{"formula": "gallium-germanium-antimony-tellurium glass (11 at.% Ga, 9 at.% Ge, 30 at.% Sb and 50 at.% Te)", "xc": "ML-r2SCAN+D3", "remark": "a learned potential made the glass", "formation energy per atom [eV/atom]": -0.06}